These calculated values have been blurred a little, so none is exact.

For the shift of the band offsets (GaAs less Ge) for Pb substituting for Ge at the interface between GaAs and the Ge(001) substrate (1.55×10¹⁴ cm⁻²), the approximate HSE value is about 0.07 eV.
The predicted shift of the band offsets (AlAs less GaAs) for Fe substituting for Al or Ga at the AlAs/GaAs(001) interface (1.56×10¹⁴ cm⁻²), using approximate HSE, is about 0.0 eV.
For B in place of Ga or In at the interface of In0.5Ga0.5As on InP(001) (1.43×10¹⁴ per cm²), we find the approximate HSE shift of the band offsets (In0.5Ga0.5As less InP) to be about -0.01 eV.
For Sn in place of Ge or Si at the interface of Ge on Si(111) (1.95×10¹⁴ per cm²), the approximate HSE shift of the band offsets (Ge less Si) is 0.01 eV.
We report the approximate HSE shift of the band offsets (Ge less Si) for a substitutional Pb impurity (Ge or Si site) at the Ge-on-Si(110) interface (1.59×10¹⁴ cm⁻²) as about 0.0 eV.
Checked the approximate r²SCAN shift of the band offsets (Si0.5Ge0.5 less Si) for O as an interstitial at the interface of Si0.5Ge0.5 on Si(110) (1.19×10¹⁴ per cm²) (remark: the alloy is an ordered stand-in) and got 0.01 eV.
For O_As at the In0.5Al0.5As/In0.5Ga0.5As(001) interface (1.44×10¹⁴ cm⁻²), approximate HSE gives the shift of the band offsets (In0.5Al0.5As less In0.5Ga0.5As) as 0.02 eV.
The approximate r²SCAN value of the shift of the band offsets (Si0.5Ge0.5 less Si) for C in place of Ge or Si at the interface of Si0.5Ge0.5 on Si(001) (0.84×10¹⁴ per cm²) (remark: the alloy is an ordered stand-in) is 0.0 eV.
When Sn in place of Ge or Si at the interface of Si0.5Ge0.5 on Si(110) (1.19×10¹⁴ per cm²) (remark: the alloy is an ordered stand-in) is treated with approximate HSE, the shift of the band offsets (Si0.5Ge0.5 less Si) is about -0.01 eV.
Estimated shift of the band offsets (Al0.25Ga0.75As less GaAs) for Fe substituting for Al or Ga at the Al0.25Ga0.75As/GaAs(001) interface (1.56×10¹⁴ cm⁻²) (approximate r²SCAN): about 0.0 eV.
The approximate r²SCAN result for the shift of the band offsets (AlN less GaN) of Fe substituting for Al or Ga at the AlN/GaN(0001) interface (2.85×10¹⁴ cm⁻²) is about -0.1 eV.
In this work, the shift of the band offsets (Al0.25Ga0.75N less GaN) for Sb in place of N at the interface of Al0.25Ga0.75N on GaN(0001) (2.85×10¹⁴ per cm²) at the approximate HSE level is -0.15 eV.
The approximate r²SCAN result for the shift of the band offsets (In0.5Al0.5As less InP) of Sc substituting for Al or In at the In0.5Al0.5As/InP(001) interface (0.72×10¹⁴ cm⁻²) is about 0.0 eV.
The approximate r²SCAN number for the shift of the band offsets (In0.5Al0.5P less In0.5Ga0.5P) of O in place of P at the interface of In0.5Al0.5P on In0.5Ga0.5P(001) (1.55×10¹⁴ per cm²) is about 0.0 eV.
Using approximate r²SCAN, we find that the shift of the band offsets (AlN less GaN) for P_N at the AlN/GaN(0001) interface (0.71×10¹⁴ cm⁻²) is about -0.04 eV.
In this work, the shift of the band offsets (Si0.5Ge0.5 less Si) for C replacing Ge or Si at the interface between Si0.5Ge0.5 and the Si(001) substrate (1.69×10¹⁴ cm⁻²) (remark: the alloy is an ordered stand-in) at the approximate r²SCAN level is about 0.0 eV.
